body-centered cubic palladium, Au at infinite dilution; ML-r2SCAN; E_sol relative to the pure solute element: -0.13 eV
film of VIr₃(110) on Bi₂In₄S₉(001); ML-r²SCAN+rVV10 with HSE06 band edges (remark: this method failed a lab check); electron barrier height: 0.57 eV
C₁₈H₁₆P₄S₂ in P2₁/c, (201) face; ML-r²SCAN+rVV10; E_surf: 0.11 J m-2
Ca₄Sc₃ZnCu₄ in Pnma; ML-r2SCAN; unscreened plasma frequency: 2.06 eV